Output of a DFT surrogate for possibly hypothetical materials

hexagonal Hf3Al3C5(0001)/X1-La2SiO5(010)
functional: ML-r²SCAN+rVV10 with HSE06 band edges
remark: this method failed a lab check
electron barrier: 1.61 eV

film of amorphous Zn0.9Hf0.1O0.67N0.29 on 4H-SiC
functional: ML-r²SCAN with hybrid band edges
remark: a learned potential made the glass; this method failed a lab check
electron barrier: -1.64 eV

Th2TaC2 (space group C2/c), (10-1) surface
functional: ML-RPBE
adsorption energy of OH by RPBE: -2.02 eV

Ta2MoS3 (space group P4/mmm)
functional: ML-DFT-r2SCAN
predicted band gap: 0.00 eV

BaZnSnS4 (space group Pnma)
functional: ML-r²SCAN+rVV10
energy of formation: -1.21 eV/atom

KHgGeSe3 (space group C2/m), V(Se)[0], Se-rich
functional: ML-r²SCAN+rVV10
defect formation energy: 1.11 eV

Sr3YCrO6 (space group R-3c)
functional: ML-DFT-HSE06
electronic permittivity: 3.78

Th2N(113) surface (space group Fddd)
functional: ML-DFT-r2SCAN
surface energy: 1.18 J/m2

Rb4MoO5 (space group I-4)
functional: ML-r²SCAN+U
predicted band gap: 2.95 eV

Ti3SiH4S4F4 (space group Pm)
functional: ML-r²SCAN+rVV10
energy of formation: -1.76 eV/atom

Lu3Zr2N2 (space group P-3m1)
functional: ML-DFT-r2SCAN
bulk modulus: 107 GPa

C2/c SrGa4O7(100) on P4/nmm BiOI(001)
functional: ML-r²SCAN+rVV10
remark: this method failed a lab check
work of separation: 0.37 J/m²

BaAg2Sn2 (space group I4/mmm)
functional: ML-PBEsol+SOC
phonon-limited resistivity at 300 K: 18.7 μΩ cm

monoclinic Ba2ZnO3(001) grown on tetragonal Ba2OTe(001)
functional: ML-r²SCAN+rVV10
remark: this method failed a lab check
work of separation: 0.55 J/m²

cubic InP(110) grown on fluorite-type HgF2(100)
functional: ML-r²SCAN+rVV10
remark: this method failed a lab check
work of separation: 2.46 J/m²

BaO-terminated BaTiO3(001)–Ti(0001) interface
functional: ML-r²SCAN+rVV10
remark: this method failed a lab check
work of separation: 1.54 J/m²

Sr2Pd3PtBi4 (space group P-4m2)
functional: ML-DFT-HSE06
predicted band gap: 0.00 eV

Y4AsTeSe2 (space group P2/m)
functional: ML-DFT-PBEsol
phonon-limited resistivity at 300 K: 32.1 μΩ cm

Zn2WO4 (space group P4122)
functional: ML-DFT-HSE06
electronic permittivity: 5.20

La2AgAl6 (space group C2/m)
functional: ML-DFT-r2SCAN
energy of formation: -0.41 eV/atom

Zn3BeSe4 (space group P-43m), Li on Zn's site
functional: ML-r²SCAN with HSE06 band edges
remark: further charges may be stable
transition level above valence band (0/-1): 0.19 eV

In(SO3)Br (space group Pnma)
functional: ML-DFT-HSE06
electronic permittivity: 3.17

MnSO3·3H2O (space group P212121)
functional: ML-r²SCAN+U and HSE06
electronic permittivity: 2.53

amorphous B2O3 on monolayer MoTe2
functional: ML-r²SCAN with hybrid band edges
remark: a learned potential made the glass; this method failed a lab check
electron barrier: 3.06 eV